Approximate values from a learned model for materials that may not exist (not first-principles results):

Calculations on a-As2Ge4Si5Te89 with an ML model of a learned potential yield a density ρ of 5.5 g/cc.
With an ML model of a learned potential, we obtain for amorphous 67.5SiO2–19.2La2O3–7.3Y2O3–6Ta2O5 (mol%) a density ρ of 4.4 g/cc.
With an ML model of a learned potential, we obtain for amorphous Si55Mg37Sc8 oxide a density ρ of 2.6 g/cc.
Calculations on amorphous Se88Al12 oxide with an ML model of a learned potential yield a density ρ of 3.6 g/cc.
Calculations on amorphous Si58Al37Mg5 oxide with an ML model of a learned potential yield a density ρ of 2.4 g/cc.
Calculations on amorphous 79MgO–21SiO2 (mol%) with an ML model of a learned potential yield a density ρ of 2.9 g/cc.
Calculations on a-Ta0.77Y0.18Mg0.05O1.804N0.294 with an ML model of a learned potential yield a density ρ of 6.1 g/cc.
With an ML model of a learned potential, we obtain for a-Sc0.49Si0.43Ta0.08O1.175N0.413 a density ρ of 3.8 g/cc.
Calculations on a-Ge0.91Ta0.09O1.363N0.454 with an ML model of a learned potential yield a density ρ of 4.1 g/cc.
With an ML model of a learned potential, we obtain for amorphous 69SiO2–19Ta2O5–11.9TiO2 (mol%) a density ρ of 3.8 g/cc.
With an ML model of a learned potential, we obtain for a-Si0.91La0.09O1.446N0.339 a density ρ of 2.8 g/cc.
Calculations on amorphous Si55La45 oxide with an ML model of a learned potential yield a density ρ of 4.3 g/cc.
Calculations on amorphous 56.2Al2O3–12.5Y2O3–21.4MgO–9.8Sc2O3 (mol%) with an ML model of a learned potential yield a density ρ of 3.4 g/cc.
Calculations on a-Si23Sb14Te63 with an ML model of a learned potential yield a density ρ of 4.8 g/cc.
With an ML model of a learned potential, we obtain for amorphous Ge17S60Se23 a density ρ of 2.7 g/cc.
Calculations on a-Si0.48Ta0.4Sc0.12O1.303N0.558 with an ML model of a learned potential yield a density ρ of 5.0 g/cc.
Calculations on a-Si0.76Mg0.24O1.324N0.291 with an ML model of a learned potential yield a density ρ of 2.5 g/cc.
With an ML model of a learned potential, we obtain for a-As46Si54 a density ρ of 3.8 g/cc.
Calculations on amorphous As33Si15Se30Te22 with an ML model of a learned potential yield a density ρ of 4.2 g/cc.
Calculations on a-As51Te40Se9 with an ML model of a learned potential yield a density ρ of 5.1 g/cc.
Calculations on a-Ge34Si6Se60 with an ML model of a learned potential yield a density ρ of 4.2 g/cc.
With an ML model of a learned potential, we obtain for a-Si0.71Al0.15Ti0.14O1.023N0.601 a density ρ of 2.8 g/cc.
Calculations on a-Al0.36Si0.33La0.31O1.15N0.343 with an ML model of a learned potential yield a density ρ of 4.2 g/cc.
Calculations on amorphous La54Ge29Y17 oxynitride with 20% N with an ML model of a learned potential yield a density ρ of 5.5 g/cc.